Estimates, from a fitted model

Columns: ML-estimated C12 [GPa]; ML-estimated highest phonon frequency [THz]; ML-estimated thermal conductivity κ [W m⁻¹ K⁻¹]; ML-estimated bulk modulus [GPa]
Cd₂Ge 38.1 4.32 12.1 59
Na6Pd3C6I2F22 17.0 38.9 0.96 18.3
BaNi₃Ge 31.8 8.00 10.0 73
LiBrO₃ 19.1 24.7 1.43 30.4
Ni₀.₁Au₀.₉ 146 4.84 110 169
Mg₃NiO₄ 101 15.5 19.3 163
Zn₀.₀₆Mn₀.₉₄ 72 9.56 7.4 128
TiMg0.15Co0.85 104 9.74 31.8 144
KCdZnPdF₉ 32.2 18.2 1.40 48.4
FeNO3 55 37.1 5.4 62
Fe₀.₉₄Ba₀.₀₆O 114 15.3 3.77 143
Sr₆YLu₆ScO₁₈ 82 21.5 1.65 126
Nb₁.₃Mn₁.₇ 52 9.52 7.1 168
Rb₂InAgI₆ 13.0 4.93 0.341 15.4
ZrSe₃O₈ 24.4 27.7 1.94 31.1
HoTmNi3B2C3 122 34.5 14.2 182
Ti2Lu2S7 38.7 11.6 1.07 66
BaRbF₃ 22.0 8.62 1.89 38.0
CsBaF₃ 23.2 7.95 1.55 36.6
CeScZn3 44.9 6.48 15.6 66
NaCdF₃ 39.3 13.5 2.27 57
Mo₃.₁Ir₀.₉ 179 8.08 15.6 295
Sr(AsO₃)₂ 115 22.6 7.3 114
K₂Mn₂Se₃O₁₂ 28.4 27.3 1.75 37.9